Estimated by a model fitted to DFT

When PrHg(110) (Pm-3m) on top of LaAsTe(001) (Pnma) is calculated with ML-estimated r2SCAN+rVV10 (remark: this method failed a lab check: work of separation), the separation work is 1.24 J/m2.
When V₂MoO₈(010) (Cmm2) on top of NaInSe₂(01-12) (R-3m) is calculated with ML-estimated r2SCAN+rVV10, the separation work is 0.22 J/m2.
When Zr(0001) on AlF3(01−12) (rhombohedral trifluoride structure) is calculated with ML-estimated r2SCAN+rVV10 (remark: this method failed a lab check: a work of adhesion's change between two substrates), the ideal work of separation (W_sep) is 1.17 J/m2.
When MoP(10-11) (P-6m2) on top of PtTe₂(0001) (P-3m1) is calculated with ML-estimated r2SCAN+rVV10, the separation work is 1.46 J/m2.
When Fm-3m DyH2(110) on C2/m BaBiO3(10-1) is calculated with ML-estimated r2SCAN+rVV10 (remark: this method failed a lab check: work of separation), the separation work is 2.83 J/m2.
We ran ML-estimated r2SCAN+rVV10 on YGe(010) (Cmcm) on top of PtIn₂(111) (Fm-3m) and found that its separation work is 1.85 J/m2.
When NbAs(001) (I4₁md) on top of MgBr₂(0001) (P-3m1) is calculated with ML-estimated r2SCAN+rVV10 (remark: this method failed a lab check: work of separation), the separation work is 0.69 J/m2.
We ran ML-estimated r2SCAN+rVV10 on P42/mnm CrO2(100) on I41/a SrMoO4(101) (remark: this method failed a lab check: work of separation) and found that its separation work is 0.76 J/m2.
We ran ML-estimated r2SCAN+rVV10 on BaMg₂As₂(0001) (P-3m1) on top of MgBr₂(0001) (P-3m1) and found that its separation work is 0.24 J/m2.
We ran ML-estimated r2SCAN+rVV10 on P6/mmm AlB2(10-11) on Fm-3m Au(111) and found that its separation work is 2.16 J/m2.
When TiSb₂(101) (I4/mcm) on top of ZnS(100) (F-43m) is calculated with ML-estimated r2SCAN+rVV10 (remark: this method failed a lab check: work of separation), the separation work is 0.87 J/m2.
We ran ML-estimated r2SCAN+rVV10 on SrCl₂(110) (Fm-3m) on top of Rb₂S(110) (Fm-3m) and found that its separation work is 0.46 J/m2.
We ran ML-estimated r2SCAN+rVV10 on PbI₂(0001) (P6₃mc) [4H polytype] on top of Si(111) (Fd-3m) and found that its separation work is 0.47 J/m2.
We ran ML-estimated r2SCAN+rVV10 on TiO₂(110) (P4₂/mnm) on top of ZrCoBi(110) (F-43m) and found that its separation work is 2.02 J/m2.
We ran ML-estimated r2SCAN+rVV10 on Tl(0001) (P6₃/mmc) on top of Na₂PtO₂(011) (Immm) (remark: this method failed a lab check: work of separation) and found that its separation work is 0.63 J/m2.
When FeAl₃Si₂(100) (Pbcn) on top of Zr(10-11) (P6₃/mmc) is calculated with ML-estimated r2SCAN+rVV10, the separation work is 3.51 J/m2.
We ran ML-estimated r2SCAN+rVV10 on I4/mcm CuAl2(101) on P63/mmc WSe2(0001) (remark: this method failed a lab check: work of separation) and found that its separation work is 0.37 J/m2.
When TiSi₂(010) (Fddd) on top of Ni₃Si(100) (Pm-3m) is calculated with ML-estimated r2SCAN+rVV10, the separation work is 4.78 J/m2.
When BaZnF₄(110) (Cmc2₁) on top of RbTbSe₂(0001) (R-3m) is calculated with ML-estimated r2SCAN+rVV10, the separation work is 0.54 J/m2.
When the Cu(001)/CaO(001) interface is calculated with ML-estimated r2SCAN+rVV10 (remark: this method failed a lab check: a work of adhesion's change between two substrates), the ideal work of separation (W_sep) is 0.89 J/m2.
We ran ML-estimated r2SCAN+rVV10 on P4/mbm V3B2(100) on P63/mmc Re(10-10) and found that its separation work is 5.58 J/m2.
When Ru(0001) (P6₃/mmc) on top of Bi₄Se₃(0001) (R-3m) is calculated with ML-estimated r2SCAN+rVV10, the separation work is 2.26 J/m2.
When Pt₃Si(10-1) (C2/m) on top of La₂TiO₅(001) (Pnma) is calculated with ML-estimated r2SCAN+rVV10 (remark: this method failed a lab check: work of separation), the separation work is 1.94 J/m2.
We ran ML-estimated r2SCAN+rVV10 on Ir(100) (Fm-3m) on top of La₂Pd₂O₅(100) (P4₂/m) (remark: this method failed a lab check: work of separation) and found that its separation work is 1.7 J/m2.